Estimates, from a fitted model

# ML-estimated band gap [eV]; ML-estimated Debye temperature [kelvins]
Zn0.91Mn0.09S = 3.47, 328
Na2CdTePtS7 = 1.87, 213
K2Ca3(P2Se7)2 = 2.35, 188
Cu3RhS2 = 1.01, 266
YbHO2 = 4.56, 400
monoclinic CoGe2C2O6 (space group No. 12) = 3.79, 357
Ca6Sr3AlGaN8 = 2.30, 409
LiHoGa0.06S1.94 = 3.32, 314
Ga1.84In0.16O3 = 4.70, 528
Na2PtSeO4 = 2.39, 272
NaYGa6Te11S6 = 1.41, 200
Bi1.95Sc0.05Te3 = 0.20, 161
CsCd4Al5Te12 = 2.24, 164
Ga1.87Fe0.13O3 = 4.04, 557
monoclinic KCrBr3 (space group No. 12) = 2.15, 149
LaLuV2O8 = 3.45, 380
Ba4Zr3S9Cl2 = 1.97, 262
Cd0.1In0.8As0.9Te0.2 = 0.58, 214
CuScAs2S6 = 1.46, 264
Al0.78In0.22AgSe2 = 2.25, 199
K4SiTe4 = 2.26, 143
rhombohedral HgIn4P4Se (space group No. 160) = 0.96, 244
Sr2MoO5 = 3.51, 367
CuInSe1.88S0.12 = 0.99, 226
CsCdAgS2 = 2.77, 167
NaYb0.9Fe0.1Se2 = 1.65, 210
BaAg(BS2)3 = 2.83, 219
Ba0.98Sr0.02Li2SnSe4 = 2.21, 208
Mg(LaO2)2 = 5.06, 452
Sr2.98Eu0.02Al2O6 = 5.46, 480
Zn2Mg3(BrO2)2 = 4.90, 353
Cs6Er2Ag2HgCl16 = 3.82, 156